Calculated results with some random noise added

Calculations on As on Si's site next to interstitial C in diamond cubic Si (space group Fd-3m) with approximate HSE06 (remark: at or just beyond a band edge in HSE06) yield a transition level above valence band (+2/+1) of -0.28 eV. Calculations on a F–F defect pair (F_O–F_O) in monoclinic Ga2O3 with approximate HSE06 (remark: at or just beyond a band edge in HSE06) yield a transition level above valence band (+2/0) of 4.79 eV. Calculations on a B–Mg defect pair (B_N–Mg_B) in hexagonal BN with approximate HSE06 (remark: B_N–Mg_B(-3) has rearranged away from the named sites; B_N–Mg_B(-3) may not be converged) yield a transition level above valence band (-1/-3) of 5.28 eV. With approximate HSE06, we obtain for a Cl–vacancy defect pair (Cl_O–V_Al) in alpha-Al2O3 (space group R-3c) (remark: Cl_O–v_Al can rearrange into a lower defect) a transition level above valence band (0/-1) of 1.48 eV. Calculations on a Li–vacancy defect pair (Li_Al–V_N) in AlN with approximate HSE06 yield a transition level above valence band (+2/+1) of 0.59 eV. With approximate HSE06, we obtain for a Si–vacancy defect pair (Si_Al–V_Al) in AlAs (remark: Si_Al–v_Al can rearrange into a lower defect) a transition level above valence band (0/-1) of 0.72 eV. Calculations on a Li–Zn defect pair (Li_Zn–Zn_Ga) in InGaZnO4 (space group P2/m) (ordered mixed crystal) with approximate HSE06 yield a transition level above valence band (-1/-2) of 1.14 eV. With approximate HSE06, we obtain for a Sb–Sb defect pair (Sb_Ge–Sb_Ge) in Ge a transition level above valence band (+2/0) of 0.88 eV. Calculations on a vacancy–H defect pair (V_O–H_i) in alpha-quartz GeO2 with approximate HSE06 yield a transition level above valence band (+1/-1) of 4.43 eV. Calculations on a Si–vacancy defect pair (Si_In–V_Ga) in CuAu-I ordered In0.5Ga0.5As (ordered mixed crystal) with approximate HSE06 (remark: Si_In–v_Ga(0) may not be converged; Si_In–v_Ga can rearrange into a lower defect) yield a transition level above valence band (0/-1) of 0.44 eV. With approximate HSE06, we obtain for a Mo–Si defect pair (Mo_In–Si_In) in bixbyite In2O3 (space group Ia-3) a transition level above valence band (+4/+3) of 1.1 eV. With approximate HSE06, we obtain for a H–O defect pair (H_i–O_i) in bixbyite Y2O3 a transition level above valence band (+1/-1) of 1.88 eV. Calculations on a Zn–vacancy defect pair (Zn_Ga–V_P) in GaP with approximate HSE06 yield a transition level above valence band (0/-1) of 1.45 eV. With approximate HSE06, we obtain for a N–W defect pair (N_O–W_Hf) in ordered Hf0.5Zr0.5O2 (space group Pc) (ordered mixed crystal) (remark: some electrons of N_O–W_Hf(-4) may be the host's own; a level of N_O–W_Hf may be missing) a transition level above valence band (-3/-4) of 5.01 eV. Calculations on F on O's site next to a vacancy of Hf in HfSiO4 (space group I41/amd) with approximate HSE06 (remark: the host may rearrange around F_O–v_Hf(+1)) yield a transition level above valence band (+1/-1) of 1.03 eV. With approximate HSE06, we obtain for a La–N defect pair (La_Hf–N_O) in monoclinic HfO2 (remark: La_Hf–N_O(+2) has rearranged away from the named sites; the host may rearrange around La_Hf–N_O(+2); La_Hf–N_O(+1) has rearranged away from the named sites; the host may rearrange around La_Hf–N_O(+1)) a transition level above valence band (+2/+1) of 1.4 eV.